Machine-learning estimates, not calculations

## α-quartz SiO$_{2}$, C–Ca defect pair (C$_{\mathrm{Si}}$–Ca$_{\mathrm{Si}}$)
ML-HSE06 results
association energy ((C$_{\mathrm{Si}}$–Ca$_{\mathrm{Si}}$)[1-] formed from C$_{\mathrm{Si}}$[0] + Ca$_{\mathrm{Si}}$[1-], positive means attraction): 1.54 eV

## Ga1 N1, Na–Sc defect pair (Na$_{\mathrm{Ga}}$–Sc$_{\mathrm{Ga}}$)
ML-predicted HSE06 results
association energy (neutral pair from neutral constituents, positive means attraction): 0.09 eV

## tetragonal GeO$_{2}$, P–S defect pair (P$_{\mathrm{O}}$–S$_{\mathrm{O}}$)
ML-predicted HSE06 results
remark: shallow levels aren't counted
(3+/1+) CTL above the VBM: 1.34 eV

## monoclinic Ga$_{2}$O$_{3}$, As–Te defect pair (As$_{\mathrm{Ga}}$–Te$_{\mathrm{O}}$)
ML-HSE06 results
remark: shallow levels aren't counted
(6+/4+) CTL above the VBM: 0.4 eV

## TiC (Fm-3m), S migration by the vacancy mechanism, rock-salt, on Ti's site, paired with a vacancy of Ti
estimated r2SCAN results
migration barrier: 5.06 eV

## 4H-SiC, Ga–vacancy defect pair (Ga$_{\mathrm{C}}$–V$_{\mathrm{C}}$)
estimated HSE06 results
association energy (Fermi energy at the valence band edge, positive means attraction): 0.68 eV

## Se1 Zn1, Na–Y defect pair (Na$_{\mathrm{Zn}}$–Y$_{\mathrm{Zn}}$)
ML-estimated HSE06 results
association energy (Fermi energy at the conduction band edge, positive means attraction): 0.35 eV

## Si, P–Fe defect pair (P$_{\mathrm{Si}}$–Fe$_{\mathrm{i}}$)
ML-estimated HSE06 results
remark: shallow levels aren't counted
(1+/0) CTL above the VBM: 1.12 eV